# Surrogate-model predictions for real and hypothetical materials (not calculations)

ordered Mg0.5Zn0.5SeO4 (space group I-4m2), at a temperature of 300 K | ML-r2SCAN+U | lattice thermal conductivity: 2.00 W/mK
ordered Ba1.5Sr1.5Ga2MoO9 (space group P-3m1), at a temperature of 300 K | ML-DFT-r2SCAN | lattice thermal conductivity: 1.82 W/mK
TlYSe2 (space group R-3m), at a temperature of 300 K | ML-r2SCAN+rVV10 | lattice thermal conductivity: 1.66 W/mK
Gd3(BO3)S3 (space group P-1), at a temperature of 300 K | ML-DFT-r2SCAN | lattice thermal conductivity: 2.78 W/mK
Rb2Ca2ZnGe6P8 (space group Cm), at a temperature of 300 K | ML-r2SCAN+rVV10 | lattice thermal conductivity: 2.04 W/mK
Mg7CuSi2Ir2O15 (space group C2/m), at 300 K | ML-DFT-r2SCAN | lattice thermal conductivity: 8.7 W/mK
La3Sc2AuO9 (space group R-3), at a temperature of 300 K | ML-DFT-r2SCAN | lattice thermal conductivity: 2.24 W/mK
Y3NiGaS7 (space group P63), at 300 K | ML-DFT-r2SCAN | lattice thermal conductivity: 1.90 W/mK
Bi2Ge3Se6 (space group Cm), at a temperature of 300 K | ML-DFT-r2SCAN | lattice thermal conductivity: 1.08 W/mK
FrSmMnSe3 (space group Cmcm), at a temperature of 300 K | ML-r2SCAN+rVV10 | lattice thermal conductivity: 1.32 W/mK
erbium stannate pyrochlore, at a temperature of 300 K | ML-DFT-r2SCAN | lattice thermal conductivity: 3.05 W/mK
TiPt2O6 (space group P-31m), at 300 K | ML-r2SCAN+U | lattice thermal conductivity: 20.2 W/mK
Cd3ScRhO6 (space group R-3c), at a temperature of 300 K | ML-DFT-r2SCAN | lattice thermal conductivity: 6.6 W/mK
Ni(HSeO3)2 (space group P2_1/c), at a temperature of 300 K | ML-r2SCAN+rVV10 | lattice thermal conductivity: 3.00 W/mK
SnPO3F (space group P21/c), at 300 K | ML-r2SCAN+rVV10 | lattice thermal conductivity: 1.41 W/mK
Si3SP2 (space group P6_3/mmc), at a temperature of 300 K | ML-r2SCAN+rVV10 | lattice thermal conductivity: 43 W/mK
Sr2MnZrSe5 (space group Cmc2_1), at a temperature of 300 K | ML-DFT-r2SCAN | lattice thermal conductivity: 1.01 W/mK
Sr3Te2Se (space group I4/mmm), at a temperature of 300 K | ML-r2SCAN+rVV10 | lattice thermal conductivity: 5.9 W/mK
RbLa2CuS4 (space group Cmcm), at a temperature of 300 K | ML-DFT-r2SCAN | lattice thermal conductivity: 2.19 W/mK
Sr3ZrSi6Sn3O23 (space group P3m1), at 300 K | ML-DFT-r2SCAN | lattice thermal conductivity: 1.63 W/mK
RbHoS2 (space group Pm), at a temperature of 300 K | ML-DFT-r2SCAN | lattice thermal conductivity: 3.8 W/mK
Ba2CoF6 (space group P-1), at a temperature of 300 K | ML-r2SCAN+U | lattice thermal conductivity: 1.64 W/mK
Cu2BaSnTe4 (space group I-4), at 300 K | ML-r2SCAN+rVV10 | lattice thermal conductivity: 1.20 W/mK
Ge2S (space group Cmcm), at a temperature of 300 K | ML-r2SCAN+rVV10 | lattice thermal conductivity: 11.1 W/mK